A fitted model's guesses for materials that may not exist.

[ML-DFT-r2SCAN] ordered BaHf0.5Ti0.5GePtO7 (Cm): electron band mass = 2.34 mₑ
[ML-r2SCAN+D4] (001)-oriented InCsSb4 surface (Fdd2): surface formation energy = 0.25 J m-2
[ML-DFT-HSE06] Sr6YGa(BO3)6 (R-3): high-frequency dielectric constant ε∞ = 2.97
[an ML model of a dielectric-dependent hybrid + SOC] PbSnO3/BiScO3, coherently strained to (001)-oriented BaSnO3 (remark: this method failed a lab check): ΔEc (BiScO3 relative to PbSnO3) = 0.60 eV
[an ML model of the study of a defect (r2SCAN+rVV10, against HSE06's band edges)] NbS2Cl2 (P-1), W on the Nb site (W_Nb) (remark: further charges may be stable): defect formation energy E_f (EF at midgap, most favorable chemical potentials) = 1.09 eV
[ML-DFT-r2SCAN] (001)-oriented Ti2Sc4ZrMg2B6 surface (C2/m): workfunction = 3.70 eV
[ML-DFT-r2SCAN] (0001)-oriented Zn3Yb surface (P6_3/mmc): surface formation energy = 1.07 J m-2
[ML-DFT-r2SCAN] Al2O3 with an Ir3In metal gate (remark: a learned potential made the glass; this method failed a lab check): effective work function = 4.41 eV